Neural-network predictions

a Sb (0001) [R3̄m] contact on Ta₂O₅ (100) [C2/c] was studied in ML-r²SCAN+rVV10 with HSE06 band edges (remark: this method failed a lab check), where its electron barrier equals 0.5 eV.

Within ML-r²SCAN+rVV10 with HSE06 band edges, Ta (110) bonded to LiTaO₃ (112̄0) is found to have an electron barrier of 1.1 eV.

Within ML-r2SCAN meta-GGA, columbite-type Nb₂CaO₆ (temperature: 300 K) is found to have an isotopically pure lattice thermal conductivity of 4 W/(m K).

Within an ML model of a dielectric-dependent hybrid with spin–orbit coupling, the β-Al₀.₅In₀.₂₅Ga₁.₂₅O₃/β-Al₀.₇₅In₀.₂₅GaO₃ heterojunction, coherently strained to (010)-oriented β-Al₁.₂₅Ga₀.₇₅O₃ (remark: this method failed a lab check) is found to have an electron barrier from the first layer into the second of 0.3 eV.